Estimates for ideal, clean interfaces

Within surrogate r2SCAN+rVV10, a film of Cmcm ScSi(010) on Pm-3m TlBr(110) (remark: this method failed a lab check: work of separation) is found to have a W_sep of 1.03 J/m². a film of Pm-3m TiRu(100) on I4/mmm ZrH2(112) was studied in surrogate r2SCAN+rVV10, where its W_sep equals 3.32 J/m². Within surrogate r2SCAN+rVV10, a film of P63/mmc Ti2AlN(0001) on R-3m KErTe2(10-11) (remark: this method failed a lab check: work of separation) is found to have a W_sep of 1.43 J/m². the Ti-terminated Ti3AlC2(0001)/Bi(0001) interface was studied in surrogate r2SCAN+rVV10 (remark: this method has passed no lab check, and failed one on pairs that react), where its W_sep equals 2.17 J/m². Within surrogate r2SCAN+rVV10, the Li3PO4(010)/CuAu(101) interface (remark: this method failed a lab check: a work of adhesion's change between two substrates) is found to have a W_sep of 0.59 J/m². Within surrogate r2SCAN+rVV10, P63/mmc MoS2(0001) on F-43m GaP(100) is found to have a W_sep of 0.3 J/m². Within surrogate r2SCAN+rVV10, the Sn-terminated SrSnO3(010)/Rh(111) interface (remark: this method failed a lab check: a work of adhesion's change between two substrates) is found to have a W_sep of 2.18 J/m². Within surrogate r2SCAN+rVV10, Fdd2 PdF4(100) on R-3 NaBiO3(0001) is found to have a W_sep of 1.05 J/m². Within surrogate r2SCAN+rVV10, a film of I41md NbP(103) on P-6m2 MoC(10-10) is found to have a W_sep of 3.04 J/m². a film of P4/nmm InBi(001) on Pm-3m ScPt3(111) was studied in surrogate r2SCAN+rVV10, where its W_sep equals 1.85 J/m². Fm-3m Fe3Al(110) on P-3m1 Ta2C(0001) was studied in surrogate r2SCAN+rVV10, where its W_sep equals 4.8 J/m². Within surrogate r2SCAN+rVV10, Fd-3m HfW2(100) on Fd-3m HfMo2(100) is found to have a W_sep of 7.34 J/m². a film of Fm-3m Cu(100) on I23 Bi12SiO20(100) was studied in surrogate r2SCAN+rVV10 (remark: this method failed a lab check: work of separation), where its W_sep equals 1.21 J/m². Pnma BaCO3(101) on P4/nmm BiOBr(001) was studied in surrogate r2SCAN+rVV10, where its W_sep equals 0.24 J/m². Within surrogate r2SCAN+rVV10, a film of Cmcm Pd3Te2(010) on I41md NbP(103) is found to have a W_sep of 2.09 J/m². a film of P63/mmc PtSn(10-10) on P6/mmm YGa2(11-20) was studied in surrogate r2SCAN+rVV10, where its W_sep equals 1.71 J/m². a film of Fm-3m PbS(100) on F-43m TiCoSb(100) was studied in surrogate r2SCAN+rVV10, where its W_sep equals 1.81 J/m². Within surrogate r2SCAN+rVV10, a film of P21/c ZrO2(11-1) on C2/m HgCdO2(100) is found to have a W_sep of 1.37 J/m². a film of Pm-3m LaAlO3(110) on Ia-3 Ho2O3(110) was studied in surrogate r2SCAN+rVV10, where its W_sep equals 1.89 J/m². a film of P4/mmm NbRu(111) on P63/mmc BaAgP(0001) was studied in surrogate r2SCAN+rVV10 (remark: this method failed a lab check: work of separation), where its W_sep equals 2.04 J/m². P6/mmm HfB2(0001) on R-3m B6P(0001) was studied in surrogate r2SCAN+rVV10 (remark: this method failed a lab check: work of separation), where its W_sep equals 6.09 J/m². Within surrogate r2SCAN+rVV10, a film of Fm-3m Co(100) on Pm-3m HoTl(111) is found to have a W_sep of 2.92 J/m². Within surrogate r2SCAN+rVV10, a film of P63/mmc YCuO2(10-10) on R-3m CuInO2(01-12) is found to have a W_sep of 0.97 J/m². a film of Pnma TiSi(001) on I4/mcm V5Si3(110) was studied in surrogate r2SCAN+rVV10, where its W_sep equals 3.71 J/m². a film of I-42d SiO2(101) on Fm-3m Na2Te(111) was studied in surrogate r2SCAN+rVV10, where its W_sep equals 1.37 J/m². a film of Fm-3m Cu(100) on Cmc21 Al4CO4(110) was studied in surrogate r2SCAN+rVV10 (remark: this method failed a lab check: work of separation), where its W_sep equals 0.77 J/m². a film of Fm-3m ScB12(111) on Pm-3m TiRe(110) was studied in surrogate r2SCAN+rVV10, where its W_sep equals 6.56 J/m². Within surrogate r2SCAN+rVV10, a film of P63/mmc Zr2InN(0001) on Pnnm CrB4(001) is found to have a W_sep of 4.66 J/m². a film of I-42d CaGeN2(001) on C2/c BiO2(100) was studied in surrogate r2SCAN+rVV10, where its W_sep equals 2.05 J/m². Within surrogate r2SCAN+rVV10, a film of Cmcm ZrSi2(010) on Pnna GeAsSe(001) (remark: this method failed a lab check: work of separation) is found to have a W_sep of 2.14 J/m². Within surrogate r2SCAN+rVV10, Fd-3m LaPt2(110) on R-3 ZnSnF6(01-12) (remark: this method failed a lab check: work of separation) is found to have a W_sep of 2.81 J/m². a film of F-43m BN(100) on Fm-3m CaS(100) was studied in surrogate r2SCAN+rVV10, where its W_sep equals 0.81 J/m².